Predictions of a model fitted to DFT for real and hypothetical materials (not first-principles results)

Si₁₄As₈₆ glass / ML-r2SCAN+rVV10 (remark: a learned potential made the glass) / Young's modulus of elasticity: 30 GPa
69GeO₂-31TiO₂ glass (mol%) / ML-r2SCAN+rVV10 (remark: a learned potential made the glass) / Young's modulus of elasticity: 55 GPa
Sb₃₃Ge₂₅Se₂₈S₁₄ glass / ML-r2SCAN+rVV10 (remark: a learned potential made the glass) / Young's modulus of elasticity: 28 GPa
Si₀.₇₄Lu₀.₁₃B₀.₁₃O₀.₆₀₉N₀.₈₄₁ glass / ML-r2SCAN+rVV10 (remark: a learned potential made the glass) / Young's modulus of elasticity: 149 GPa